Sr6GeO12 (10-17) (R-3, rhombohedral), from the bulk band edges; ML-r2SCAN; valence band maximum below the vacuum level 4.15 eV